Estimates, from a fitted model

For each compound: ML-estimated bulk modulus [GPa]; ML-estimated volume per atom [Å³]; ML-estimated shear modulus [gigapascals]; ML-estimated Debye temperature [kelvin]
TiSr = 25.1, 34, 11.7, 189
Sr0.4La0.6MnO2.833 = 139, 12.0, 75, 458
ErNbO4 = 180, 12.2, 67, 432
BaCo0.2Ni1.8As2 = 67, 19.9, 31.7, 247
Tb3EuH11 = 68, 10.6, 44.9, 396
Sc0.62Zr0.38F3.4 = 68, 15.0, 44.9, 455
Tl0.7Si0.3 = 36.5, 27, 10.2, 115
Bi1.1Sb0.9Te3 = 38.5, 33, 19.3, 163
CaMnAsF = 58, 18.3, 32.9, 326
Hf2Zn4H2O9 = 111, 11.1, 46.2, 376
Pd5Si3 = 172, 14.1, 52, 304
Sc3Pt = 88, 21, 23.2, 227
As3W5 = 230, 15.8, 96, 325
barium cuprate = 85, 16.1, 37.7, 326
GdF2 = 82, 15.1, 35.0, 302
Si12Pt19 = 214, 14.9, 67, 277
YbCoSi2 = 124, 15.8, 58, 341
Ca(ClO3)2 (#63) = 25.2, 14.8, 12.9, 294
BaPdO3 = 87, 14.5, 30.5, 287
ErNb4S8 = 98, 19.2, 55, 357
Li3BH6 = 19.7, 8.7, 15.9, 571
SrHg2Bi2 = 39.9, 31, 13.2, 120
Rb1.5Cs0.5CoBr4 = 13.6, 35, 6.5, 131
Cu2Pt3O8 = 141, 11.2, 47.0, 306